Formula	Space group	Case	Functional	Remark	Result
Bi₂TlO₄Cl	P4/mmm	thallium interstitial	ML-r2SCAN with HSE06 band edges	further charges may be stable	(0/−1) CTL above the VBM 2.25 eV
AlCaPO₅	C2/c	titanium atom occupying a phosphorus lattice site	ML-DFT-HSE06	further charges may be stable	(+1/0) CTL above the VBM 0.71 eV
TiTl₂BrCl₅	I4mm	-	ML-r2SCAN+rVV10	-	effective mass of a hole (m*_h) 1.14 m_e
Sc₃SiNiPd₇	Pm	-	ML-DFT-r2SCAN	-	formation energy -0.80 eV per atom